crystal  theory  remark  ΦBn [eV]
interface between LaGe and 4H-SiC(000-1)  ML-r²SCAN with HSE06 band edges  this method failed a lab check  2.21